Machine-learning estimates for possibly hypothetical materials (not calculations):

[ML-DFT-r2SCAN] Ba5CaCuSn3Pd5 [Pmn21]: 66 component of the elastic stiffness tensor in Voigt notation = 17.0 GPa
[ML-r2SCAN+rVV10] Cr3C(001) (Pnma) grown on RbGeI3(110) (Pm-3m): minimum interfacial distance = 2.44 Å
[ML-DFT-r2SCAN] Mn2NbRh2Ga [Cmcm, #63]: magnetisation μ_0M = 0.021 T
[ML-r2SCAN+U] NaTl2MoCl6 [Fm-3m, #225]: zero-point vibrational energy = 24.6 meV per atom
[ML-DFT-r2SCAN] Hf2Nb5ZnCo4Pt4 [I-43m, #217]: lowest bare plasma energy over all polarisations = 1.79 eV
[ML-DFT-r2SCAN] KY4F13 [I-4]: 44 component of the elastic stiffness tensor in Voigt notation = 38.4 GPa
[ML-r2SCAN+rVV10] SnGa2I8 [C2/m, #12]: estimated minimum direct band gap with spin-orbit coupling = 2.11 eV
[ML-DFT-r2SCAN] Ba2Sr2Zr3O10 [I4/mmm]: VB1–VB2 splitting = 0.000 eV
[ML-DFT-r2SCAN] Sc4Au3Ge [R-3m, #166]: energy of the lowest plasmon mode = 12.8 eV
[ML-DFT-r2SCAN] Mg8NiAu2 [Immm, #71]: bandwidth of hyperbolic dispersion = 0.000 eV
[ML-DFT-r2SCAN] VMoRh [P4/nmm, #129]: reflectance at a wavelength of 633 nm = 65.9 %
[ML-r2SCAN+rVV10] amorphous Pd69Si31 at 2.521 g/cm³ (remark: a learned potential made the glass): mean nearest-neighbour bond distance = 2.279 Å
[ML-r2SCAN+rVV10] C3H10N10O2 [P-1]: VB1–VB2 splitting = 0.034 eV
[ML-r2SCAN+U] CsK2YNb2O8 [P-3m1]: electron DOS effective mass = 1.43 m_0
[ML-DFT-r2SCAN] MgSePt2Ag2 [Ibam, #72]: bandwidth of hyperbolic dispersion = 0.000 eV
[ML-DFT-r2SCAN] Ti2Ru3Al [P4/mmm, #123]: bulk modulus = 227 GPa
[ML-r2SCAN + SOC] Li4SrB2N4 [P-1]: conduction-band spin splitting = 0.0 meV
[ML-DFT-r2SCAN] SrHfAgGe [P4/nmm]: absorptive part of the interband relative permittivity at 5 eV = 6.37
[ML-r2SCAN shifted to the HSE06 gap] PbLa2TeO8 [P-1, #2]: absorption coefficient at 589 nm from direct transitions = 0.0 per μm
[ML-DFT-r2SCAN] Ta6W5Os [Immm, #71]: 11 component of the elastic stiffness tensor in Voigt notation = 424 GPa
[ML-r2SCAN+U+rVV10 shifted to the HSE06 gap] ZnCoBr4 [I4cm, #108]: direct absorption onset at α = 1 μm⁻¹ = 4.08 eV
[ML-DFT-r2SCAN] Nb4Ge3Ru [Pmmm, #47]: d ln M/d ln V = 5.37
[ML-DFT-r2SCAN] CaMg4Ge2 [P4_2/mnm, #136]: absorptive part of the interband relative permittivity at 0.75 eV = 22.5
[ML-DFT-r2SCAN] Ca2Pt4BeEu3 [P-4m2, #115]: average sound velocity = 1.79 km/s